Machine-learning estimates for possibly hypothetical materials (not first-principles results).

We ran ML-r²SCAN with HSE06 band edges on a substitutional arsenic impurity at the sulfur site in wurtz-stannite CdAg2SiS4 (optimal growth conditions for forming the defect) (remark: further charges may be stable) and found that its formation energy with Fermi level in mid gap is 0.99 eV.

We ran ML-r²SCAN with HSE06 band edges on a substitutional yttrium impurity at the calcium site in takedaite (Ca3B2O6) (optimal growth conditions for forming the defect) (remark: further charges may be stable) and found that its formation energy with Fermi level in mid gap is -0.34 eV.

We ran ML-r²SCAN with HSE06 band edges on Mo on Zr's site in Zr2MoO4(PO4)2 (Pbcn) (in the growth that favours it most) (remark: further charges may be stable) and found that its formation energy with Fermi level in mid gap is 0.75 eV.

When a substitutional lithium impurity at the cadmium site in ZnCaCdP2 (Cmc21) (optimal growth conditions for forming the defect) is calculated with ML-r²SCAN with HSE06 band edges (remark: further charges may be stable), the formation energy with Fermi level in mid gap is -0.16 eV.